Compound, Space group, System, Theory, γ_surf [J m-2]
TlHgI3, Pnma, (011) face, ML-r²SCAN+rVV10, 0.21
SrCaGa3, Cmcm, (131) face, ML-DFT (r2SCAN), 0.81